Machine-learning estimates, not calculations

Q: What does ML-predicted r2SCAN+rVV10 give for Cmcm TiSi$_2$ (010) on P6$_3$/mmc AuSn (10$\bar{1}$0)?
A: The work of separation is 2.18 J/m².

Task: estimate the ML-predicted r2SCAN+rVV10 result for Pnma IrSi(011) on Pm-3m TbHg(100).
Answer: work of separation 3.6 J/m²

Q: What does ML-predicted r2SCAN+rVV10 give for P$\bar{6}$2m CaAgAs (10$\bar{1}$0) on Immm K$_2$PtS$_2$ (011)?
A: The work of separation is 0.66 J/m².

Task: estimate the ML-predicted r2SCAN+rVV10 result for Pnma ZrGe (001) on Pbam Ru$_5$Si$_3$ (110).
Answer: work of separation 3.62 J/m²

Task: estimate the ML-predicted r2SCAN+rVV10 result for P4/mmm NbRu(101) on Pbam Y4C5(010).
Answer: work of separation 3.66 J/m²

Task: estimate the ML-predicted r2SCAN+rVV10 result for Fd$\bar{3}$m TiW (100) [bcc (100)] on P6/mmm SrPd$_5$ (10$\bar{1}$0).
Answer: work of separation 4.76 J/m²

Q: What does ML-predicted r2SCAN+rVV10 give for Fm$\bar{3}$m PbS (100) on Fm$\bar{3}$m K$_2$Te (111)?
A: The work of separation is 0.29 J/m².

Task: estimate the ML-predicted r2SCAN+rVV10 result for I4/mmm Na$_2$HgO$_2$ (110) on Pm$\bar{3}$m KMgF$_3$ (110).
Answer: work of separation 0.54 J/m²